Learned estimates of DFT results (not calculations):

Zr5PdAu9 intermetallic in No. 107 by ML-DFT-r2SCAN => room-temperature resistivity 25 micro-ohm cm
Ga (010) coating on SrF2 (111) by ML-r²SCAN+rVV10 with HSE06 band edges => electron barrier height 3.5 eV